Crystal, Symmetry, Case, Functional, Surface formation energy [J/m²]
K2Sb2Te3, Pnma, (012) surface, ML-r2SCAN+rVV10, 0.29
calcium cyanamide (CaCN2), P-6m2, (10-13) surface, ML-r²SCAN, 0.71
La6Sn2C, Fm-3m, (111) surface, ML-r²SCAN, 0.71
Ac2Pd3Ge, C2/m, (311) surface, ML-r²SCAN, 0.93
SrMgMn(PO4)2, P-1, (10-1) surface, ML-r2SCAN+U+rVV10, 0.78
LaOs2Ge2, I4/mmm, (001) surface, ML-GGA-PBEsol, 1.27
Bi2GeS4, R3m, (0001) surface, ML-r2SCAN+rVV10, 0.15
SnGeTe2, Pm, (10-1) surface, ML-r²SCAN, 0.21
Sr2Cd3Bi4, Cmce, (001) surface, ML-r²SCAN, 0.42
Y3Cr2, I4/mmm, (103) surface, ML-r²SCAN, 1.11
CdAl2Se4, I-4, (100) surface, ML-r2SCAN+rVV10, 0.69
ScTiAl4, F-43m, (111) surface, ML-r²SCAN, 1.43
LaPd3, P63/mmc, (20-21) surface, ML-r²SCAN, 1.29
Hf4MnN2, Cmcm, (170) surface, ML-r²SCAN, 2.15
Ir3Cd, Cmmm, (110) surface, ML-r²SCAN, 1.83
CaY6ThC10, P2/m, (100) surface, ML-r²SCAN, 1.01
Cd4Zr3TiN8, P3m1, (01-11) surface, ML-r²SCAN, 1.19
Cr2FeC2, Cmcm, (001) surface, ML-r²SCAN, 2.20
Ta3Cu, Pm-3n, (210) surface, ML-r²SCAN, 2.52
YbNiAl4, Pmma, (101) surface, ML-r²SCAN, 1.43
CsVO2F2, Pnma, (111) surface, ML-r2SCAN+rVV10, 0.31
Zr6InPt, Pm-3, (211) surface, ML-r²SCAN, 1.74
AgMg7Ga27Y5N32, P3m1, (0001) surface, ML-r²SCAN, 1.12
Hf6Zn6N, Fd-3m, (331) surface, ML-r²SCAN, 1.98